Surrogate-model predictions

A defect pair of Se replacing Si and vanadium replacing C in 4H-silicon carbide was studied in surrogate HSE, where its binding energy (positive if they attract) (Se_Si(0) + vanadium_C(-1) → Se_Si–vanadium_C(-1)) equals 1.58 eV.